La₄NS₃ (Cmmm, #65) by ML-r2SCAN, quasi-harmonic to first order → mean linear thermal expansion coefficient at 300 K from r2SCAN 10.0 ×10⁻⁶ K⁻¹
(001)-oriented LiMg₂AlF₈ surface (P4̄2₁m, #113), from the bulk band edges by ML-r2SCAN → ionisation energy 9.00 eV
Ti₂Si₂AsSe (P4mm, #99) by ML-r2SCAN → predicted band gap 0.00 eV
Ca3Ge2N4 (P2221) by ML-r2SCAN → optical dielectric constant calculated with r2SCAN 5.89
(001)-oriented Sr₂HfO₄ surface (I4/mmm, #139), from the bulk band edges by ML-r2SCAN → ionisation energy 4.39 eV
AlSb₀.₉₃₇₅As₀.₀₆₂₅/GaSb₀.₆₈₇₅As₀.₃₁₂₅ heterojunction (substrate: GaSb(110)) by ML-HSE06 + SOC (remark: this method failed a lab check) → band offset VBM(AlAs₀.₀₆₂₅Sb₀.₉₃₇₅) − VBM(GaAs₀.₃₁₂₅Sb₀.₆₈₇₅) -0.38 eV
a-Mg₀.₅Si₀.₂₉Al₀.₂₁O₁.₃₉₅ by ML-r2SCAN+rVV10 (remark: a learned potential made the glass) → mass density (ρ) 2.88 g/cm³
La₂Ga₃Pd₇ (R3c, #161) by ML-r2SCAN → formation energy per atom -0.81 eV per atom
YAsO₄ (I4/m, #87) by ML-r2SCANh → εs 10.9
TiAl(101)/orthorhombic perovskite-structured YAlO₃(010) by ML-r2SCAN+rVV10 (remark: this method failed a lab check) → ideal work of separation 2.57 J m⁻²
PdSi64 (P-43m), interstitial Co by an ML model of the study of a defect (r2SCAN, against HSE06's band edges) (remark: further charges may be stable) → defect formation energy E_f (EF at midgap, most favorable chemical potentials) 2.26 eV
RuAl(110) on ReB2(11−20) (rhenium diboride structure) by ML-r2SCAN+rVV10 (remark: this method failed a lab check) → ideal work of separation 5.03 J m⁻²
(001)-oriented InSc₄Rh₅ surface (P4/mmm, #123) by ML-r2SCAN → work function φ 3.86 eV
CoSi/BeTe(110) contact by ML-r2SCAN → specific interfacial energy 2.07 J m⁻²
CaTi₇Fe₆Cu₁₂O₃₀ (C2/m, #12), point defect Hᵢ by ML-r2SCAN+rVV10 with HSE06 band edges (remark: further charges may be stable) → E(1+/0) - E_VBM 1.42 eV
(101̄1)-oriented Sr₁₀CaLaMg₂In₆ surface (P3̄m1, #164) by ML-r2SCAN → surface energy per unit area 0.59 J m⁻²